All results below come from a machine-learned surrogate that estimates what the named method would give; none is a calculation or measurement. Some random noise has been added.

Checked the ML-r2SCAN relaxed separation work for a layer of Bi(0001) on a substrate of Al2O3(0001) (corundum structure) with H at an areal density of 8.8 nm^-2 sandwiched between them (remark: not checked against measurements) and got about 0.0 J/m².
Within the ML-HSE06 approximation, the complex binding energy (sum of the two neutral formation energies minus that of the neutral pair) for the 1NN complex of the Sc_i defect with one Cr atom in place of a host B atom in bulk hexagonal BN takes the value about 3.09 eV.
Checked the ML-HSE06 neutral binding energy (referenced to the two isolated neutral defects, positive if pairing is favoured) for the nearest-neighbour pair of a single Nb atom replacing Si and one Te atom in place of a host Si atom in silicon and got 1.69 eV.
What does ML-r2SCAN give for the interfacial segregation energy (energy at the preferred interface site, taking the semiconductor interior as zero) of an interstitial F atom located at the Si(001)/amorphous In0.8Nb0.2O1.7 boundary (remark: an idealized interface; a learned potential made the glass)? -2.4 eV.
Evaluating the segregation energy (minimum dopant energy over interface sites minus its energy within the semiconductor) for the NbSi2/Ge(110) heterointerface hosting a single Bi atom replacing Ge (remark: an idealized interface) with ML-r2SCAN gives -1.1 eV.
The ML-HSE06 pair binding energy (neutral charge states, negative if unbound) for the first-neighbour pair formed by an interstitial Na atom and Ga substituting for Si in Si is 1.7 eV.
Based on ML-r2SCAN, the interface segregation energy for Ge occupying one Si site sitting between the Hf5Ge3 film and the Si(110) surface (remark: an idealized interface) is estimated at -0.2 eV.
Note that the ML-r2SCAN dopant segregation energy (positive if the dopant prefers the semiconductor interior to every interface site) for one W atom in an interstitial position at the Hf2Ga3/Ge(111) interface (remark: an idealized interface) is -2.9 eV.
What does ML-r2SCAN give for the relaxed film-substrate work of separation of a film of Sn(100) on V-ended SrVO3(001) (cubic perovskite structure) with Mg at 0.25 monolayer coverage at the interface (remark: not checked against measurements)? 0.63 J/m².
Method: ML-r2SCAN; property: segregation energy per dopant atom; structure: one Te atom in place of a host Si atom at an interface site in the Er (hcp)/Si(111) stack (remark: an idealized interface); value: about -1.4 eV.
Next is a defect pair in germanium with Hf at a site normally held by Ge next to a single N atom replacing Ge, where ML-HSE06 puts the pair dissociation energy (energy needed to split the neutral pair into isolated neutral defects) at 2.63 eV.
For the defect formed when the Te vacancy captures a single Ti adatom in monolayer MoTe2 (remark: all defects neutral), we find the ML-HSE06 defect-pair binding energy to be 1.5 eV.
Property: defect binding energy (pair and separate parts all uncharged, positive means bound); system: a single Nb interstitial immediately neighbouring W substituting for Ge in germanium; ML-HSE06 value: 2.1 eV.
The ML-r2SCAN result for the dopant segregation energy of C at an interstitial site at the SiGe(001) face beneath a layer of TaRh3 (relaxed from COD 1537859) (remark: an idealized interface) is -1.8 eV.
ML-HSE06 predicts the pairing energy (isolated neutral defects minus neutral pair, positive if bound) for cubic BN containing one O atom in place of a host N atom and the Mo_i defect as nearest neighbours to be about 2.3 eV.
ML-r2SCAN predicts the interface segregation energy (referenced to the dopant inside the semiconductor, negative if the best interface site attracts it) for the Na interstitial sitting between the amorphous Al0.7Ca0.3O1.35 film and the SiGe3(001) surface (remark: an idealized interface; a learned potential made the glass) to be about -2.32 eV.
The predicted pair binding energy (energy of the isolated neutral defects minus that of the neutral pair) for a complex of interstitial Al and the B_Ge substitutional defect at nearest-neighbour separation in germanium, using ML-HSE06, is 0.92 eV.
Q: What is the ML-r2SCAN solute segregation energy (energy with the dopant at its preferred interface site less that with it in the semiconductor) for one Se atom in place of a host Si atom at the buried interface of YPt2-covered Si(001) (remark: an idealized interface)? A: about -1.9 eV.
